Predictions of a model fitted to DFT (not simulated directly).

Zn8Si4Ge7B4As8Ru [P1]; ML-r2SCAN; heat of formation: -0.08 eV per atom